Estimated by a model fitted to DFT

Formula; Method; Remark; Work of separation [J/m²]
K(110)/C(001) (diamond type) interface; ML-r2SCAN+rVV10; this method failed its lab check; 1
cubic ZnS(100)/cubic K2SiF6(110) interface; ML-r2SCAN+rVV10; -; 0.32
Im-3m Fe(110) on P6/mmm LaZn5(11-21); ML-r2SCAN+rVV10; -; 3.15
tetragonal Zr3Si(100)/cubic CuAu3(100) interface; ML-r2SCAN+rVV10; -; 3.73
rhombohedral KSmS2(10-14)/hexagonal SrCuAs(10-10) interface; ML-r2SCAN+rVV10; -; 0.96
cubic Rh2P(111)/cubic LiF(100) interface; ML-r2SCAN+rVV10; this method failed a lab check: work of separation; 0.36
orthorhombic W2C(101)/InSe(0001) (P-6m2) interface; ML-r2SCAN+rVV10; this method failed a lab check: work of separation; 1.5
cubic ScPt3(110)/cubic AlAs(100) interface; ML-r2SCAN+rVV10; this method failed a lab check: work of separation; 3.23
P63/mmc Mo2GaC(0001) on Pm-3m HoHg(111); ML-r2SCAN+rVV10; -; 3.46
W(110) (Im-3m)/cubic GaAs(110) interface; ML-r2SCAN+rVV10; this method failed a lab check: work of separation; 2.8
cubic Cu3Au(110)/hexagonal Cr2AlC(0001) interface; ML-r2SCAN+rVV10; -; 3.7
Co(0001)/Ta-ended TaN(10−12) (tungsten carbide type) interface; ML-r2SCAN+rVV10; this method has passed no lab check, and failed one on pairs that react; 4.28
cubic RhSi(110)/cubic CdS(110) interface; ML-r2SCAN+rVV10; this method failed a lab check: work of separation; 1.03
Ni(001)/berlinite-type AlPO4(10−12) interface; ML-r2SCAN+rVV10; this method failed a lab check: a work of adhesion's change between two substrates; 1.11
Sc(0001)/rock salt-type LiCl(001) interface; ML-r2SCAN+rVV10; this method failed a lab check: a work of adhesion's change between two substrates; 0.58
Fm-3m VN(100) on P4/mmm TaRu(111); ML-r2SCAN+rVV10; -; 3.27